# Values estimated by a neural network for real and hypothetical materials (not first-principles results)

[ML-r²SCAN] yttrium aluminum calcium lanthanum oxynitride glass (Al/(Y+Al+Ca+La) = 0.23, Ca/(Y+Al+Ca+La) = 0.22, La/(Y+Al+Ca+La) = 0.19, N/(N+O) = 0.3) (remark: a learned potential made the glass): ε(0) = 19
[ML-r²SCAN] Y0.46Al0.32Hf0.22O1.61 glass (remark: a learned potential made the glass): ε(0) = 16
[ML-r²SCAN] amorphous Ga96Ti4 oxide (remark: a learned potential made the glass): ε(0) = 12
[ML-r²SCAN] Si0.54B0.34Y0.12O1.77 glass (remark: a learned potential made the glass): ε(0) = 5.1
[ML-r²SCAN] Ge0.23Sb0.31Te0.35Se0.11 glass (remark: a learned potential made the glass): ε(0) = 38
[ML-r²SCAN] Hf0.5Sr0.39Ta0.11O1.67 glass (remark: a learned potential made the glass): ε(0) = 16
[ML-r²SCAN] Nb0.79Si0.16Bi0.05O2.37 glass (remark: a learned potential made the glass): ε(0) = 19
[ML-r²SCAN] In0.36Al0.34Ga0.2Sn0.1O1.55 glass (remark: a learned potential made the glass): ε(0) = 12
[ML-r²SCAN] Hf0.51Ti0.24Si0.16B0.09Ox glass (remark: a learned potential made the glass): ε(0) = 16
[ML-r²SCAN] Si0.54N0.35O0.11 glass (ρ = 2.788 g/cm³) (remark: a learned potential made the glass): ε(0) = 11
[ML-r²SCAN] amorphous La44Sc43Al13 oxide (remark: a learned potential made the glass): ε(0) = 22
[ML-r²SCAN] silicon lanthanum oxynitride glass (La/(Si+La) = 0.39, N/(N+O) = 0.26) (remark: a learned potential made the glass): ε(0) = 14